Calculated results with some random noise added

fcc copper, diffusion of Cu-site Ta via Cu vacancies by approximate r2SCAN -> migration barrier for 3D percolation 0.5 eV
GaN in P63mc, Sn migration by the vacancy mechanism, wurtzite, on Ga's site, paired with a vacancy of Ga, charge -2 by approximate HSE06 -> (0 0 1) in-plane migration barrier 2.57 eV